Machine-learning estimates, not calculations

antiperovskite Ti3InN(111)/tetragonal Hf3Si2(111) was studied in ML-r2SCAN+rVV10, where its work of separation equals 3.6 J/m².
Within ML-r2SCAN+rVV10, cubic CoSi(111)/orthorhombic KCuO2(110) (remark: this method failed a lab check: work of separation) is found to have a work of separation of 1.4 J/m².
hexagonal Pr(0001)/tetragonal FeF2(001) was studied in ML-r2SCAN+rVV10 (remark: this method failed a lab check: work of separation), where its work of separation equals 2.6 J/m².
Within ML-r2SCAN+rVV10, fcc Ag(111)/trigonal Ag2F(01-11) is found to have a work of separation of 1.7 J/m².